Machine-learning estimates, not calculations

At the ML-predicted r2SCAN+rVV10 level, P-62m Pt2Ge(11-21) on I41md NbP(101) shows a work of separation W$_{sep}$ of 3.17 J m-2.
According to ML-predicted r2SCAN+rVV10, P63/mmc Zn(0001) on Pnma PbCl2(101) (remark: this method failed a lab check: work of separation) has a work of separation W$_{sep}$ of 0.39 J m-2.
According to ML-predicted r2SCAN+rVV10, Pnma CoB(110) on P42/nmc HfO2(100) (remark: this method failed a lab check: work of separation) has a work of separation W$_{sep}$ of 1.96 J m-2.
According to ML-predicted r2SCAN+rVV10, Pnma Pt3Ge2(100) on Fd-3m TiW(111) [bcc (111)] has a work of separation W$_{sep}$ of 5.36 J m-2.
At the ML-predicted r2SCAN+rVV10 level, tetragonal TiAl(101) on a cubic RbF(100) substrate (remark: this method failed a lab check: work of separation) shows a work of separation W$_{sep}$ of 0.61 J m-2.
At the ML-predicted r2SCAN+rVV10 level, Pbcn Mo2C(111) on P2/c InNbO4(11-1) (remark: this method failed a lab check: work of separation) shows a work of separation W$_{sep}$ of 2.35 J m-2.
According to ML-predicted r2SCAN+rVV10, Im-3m Fe(111) on Pm-3m MgPd(110) has a work of separation W$_{sep}$ of 2.5 J m-2.
According to ML-predicted r2SCAN+rVV10, fcc Pd(111) on a fluorite CaF$_2$(110) substrate (remark: this method failed a lab check: work of separation) has a work of separation W$_{sep}$ of 0.58 J m-2.
At the ML-predicted r2SCAN+rVV10 level, cubic RuAl(110) on a tetragonal CoGa$_3$(111) substrate shows a work of separation W$_{sep}$ of 3.2 J m-2.
According to ML-predicted r2SCAN+rVV10, hexagonal Ti$_2$GaC(0001) on an orthorhombic NiSi(001) substrate has a work of separation W$_{sep}$ of 4.22 J m-2.
According to ML-predicted r2SCAN+rVV10, Fd-3m PrMg2(110) on Cmcm ScGe(001) has a work of separation W$_{sep}$ of 1.95 J m-2.
At the ML-predicted r2SCAN+rVV10 level, C49-type TiSi$_2$(001) with a Tl(0001) overlayer (remark: this method has passed no lab check, and failed one on pairs that react) shows a work of separation W$_{sep}$ of 1.16 J m-2.